{"compound": "tetragonal YCuAsO", "space_group": "P4/nmm, #129", "system": "(113)-oriented surface", "method": "an ML model of the study of adsorption in HSE06 (starting from r²SCAN+rVV10's structures)", "adsorption energy of O by HSE06 [eV]": 0.5}
{"compound": "orthorhombic Li₂MnRu₂", "space_group": "Pmmn, #59", "method": "ML-r2SCAN meta-GGA", "predicted band gap [eV]": 0.0}
{"compound": "orthorhombic CaCuTi₂O₆", "space_group": "Cmmm, #65", "method": "ML-r²SCAN, quasi-harmonic to first order", "mean linear thermal expansion at 300 K by r2SCAN [10⁻⁶/K]": 10}
{"compound": "monoclinic Mg₃Hg₂As₂Se₁₀", "space_group": "C2/c, #15", "system": "(111̄)-oriented surface", "method": "ML-r²SCAN+rVV10", "surface energy [J/m²]": 0.4}
{"compound": "orthorhombic Ti₃Cu₄Si₄", "space_group": "Immm, #71", "method": "ML-r2SCAN meta-GGA", "resistivity at 300 K [μΩ cm]": 57}
{"compound": "tetragonal MgGa₂GeN₄", "space_group": "I4̄2m, #121", "system": "Al_Ge defect", "method": "ML-HSE06 hybrid DFT", "remark": "further charges may be stable", "transition level above valence band (0/-1) [eV]": 0.5}
{"compound": "monoclinic ReBi₄I₂", "space_group": "C2/m, #12", "method": "ML-r²SCAN+rVV10", "hole mass [m_e]": 1.1}
{"compound": "orthorhombic CoTm₂Se₄", "space_group": "Pnma, #62", "system": "(100)-oriented surface", "method": "ML-r²SCAN+rVV10", "remark": "4f levels left out", "ionization potential [eV]": 5.8}
{"compound": "Fe6CoSi", "space_group": "P4/mmm", "method": "ML-r²SCAN, quasi-harmonic to first order", "mean linear thermal expansion at 300 K by r2SCAN [10⁻⁶/K]": 11}
{"compound": "Pt₃Pb gate on a-HfO₂", "method": "ML-r2SCAN meta-GGA", "remark": "a learned potential made the glass; this method failed a lab check", "effective work function [eV]": 4.7}
{"compound": "orthorhombic N₂H₄O₂", "space_group": "Pna2₁, #33", "method": "ML-HSE06 hybrid DFT", "predicted band gap [eV]": 5.8}
{"compound": "In0.4375Ga0.5625As/ZnTe on GaAs(001)", "method": "ML-HSE06 + SOC", "remark": "this method failed a lab check", "hole barrier from the first layer into the second [eV]": -0.2}